Estimated by a model fitted to DFT

Compound & Theory & Remark & Work of separation [J m-2] \\
\hline
TiSi2(010) [Fddd] deposited on hexagonal GaN(10-10) & estimated r²SCAN+rVV10 & this method failed a lab check: work of separation & 1.91 \\
C11b TaNi2(110) deposited on fcc Cu(100) & estimated r²SCAN+rVV10 & - & 3.8 \\
trigonal MgCl2(0001) deposited on orthorhombic Sr2Ge(001) & estimated r²SCAN+rVV10 & - & 0.3 \\
Au(111) on ThO2(111) (fluorite structure) & estimated r²SCAN+rVV10 & this method failed a lab check: a work of adhesion's change between two substrates & 0.74 \\